# Surrogate-model predictions for possibly hypothetical materials (not calculations)

Q: What does ML-r2SCAN meta-GGA give for non-crystalline ZrO$_{2}$-TiO$_{2}$ (32 mol% TiO$_{2}$, balance ZrO$_{2}$) (remark: a learned potential made the glass)?
A: The static relative permittivity is 25.5.

Q: What does ML-r²SCAN+rVV10 give for Ba$_{2}$Bi$_{3}$PAt$_{3}$Pt (P2$_{1}$/m)?
A: The ΔE$_{f}$ is -0.88 eV/atom.

Q: What does ML-r²SCAN+rVV10 with HSE06 band edges give for a film of RhSi(110) on rhombohedral Ga$_{2}$O$_{3}$(01-12) (remark: this method failed a lab check)?
A: The electron barrier height is 0.78 eV.

Task: estimate the ML-r²SCAN+rVV10 result for the NiSrBN (001) surface (P4/nmm).
Answer: surface energy per unit area 0.81 J/m²

Task: estimate the ML-HSEsol result for AlLiNa$_{2}$As$_{2}$ (Cmce).
Answer: estimated band gap E$_{g}$ 2.08 eV

Task: estimate the ML-r2SCAN meta-GGA result for PtSi23O48 (Cmmm).
Answer: ΔE$_{f}$ -2.78 eV/atom

Q: What does ML-r²SCAN+rVV10 with HSE06 band edges give for Ni(001) on AlF3(11−20) (rhombohedral trifluoride structure)?
A: The electron barrier height is 2.18 eV.

Task: estimate the ML-HSE06 hybrid DFT result for B-site C in CuBS$_{2}$ (I-42d) (remark: further charges may be stable).
Answer: (1-/0) thermodynamic transition level above the valence band edge 1.73 eV

Task: estimate the ML-r²SCAN+U result for Ca3Y2Fe5I5O10 (Cm).
Answer: ΔE$_{f}$ -2.17 eV/atom

Task: estimate the ML model of the study of a defect (r²SCAN, against HSE06's band edges) result for a substitutional Si impurity at the C site in C2H2AgN3 (P-1) (remark: further charges may be stable).
Answer: defect formation energy for a midgap Fermi level, minimized over the allowed atomic chemical potentials 3.46 eV

Q: What does ML-HSE06+D3 give for Zr$_{2}$P$_{4}$O$_{11}$F$_{6}$ (C2/m)?
A: The estimated band gap E$_{g}$ is 6.37 eV.

Task: estimate the ML-r2SCAN meta-GGA result for a-SiO$_{2}$ covered by Hf$_{3}$Ag (remark: a learned potential made the glass; this method failed a lab check).
Answer: metal gate effective work function 3.79 eV

Task: estimate the ML-r²SCAN with HSE06 band edges result for the Ag$_{3}$In/6H-SiC(0001) contact (remark: this method failed a lab check).
Answer: electron barrier height 1.20 eV

Task: estimate the ML-r²SCAN+rVV10 result for the AgInSe$_{2}$O$_{8}$ (10-1) surface (C2/m).
Answer: IP 7.08 eV

Task: estimate the ML-r²SCAN+rVV10 result for non-crystalline TiO$_{2}$-SrO-Ta$_{2}$O$_{5}$ (molar ratio 67.7:28.1:4.2) (remark: a learned potential made the glass).
Answer: dens. 4.49 g/cm^3

Task: estimate the ML-HSE06 hybrid DFT result for O-site N in C$_{6}$H$_{5}$K$_{2}$NaO$_{7}$ (P-1) (remark: further charges may be stable).
Answer: (0/1+) thermodynamic transition level above the valence band edge 2.36 eV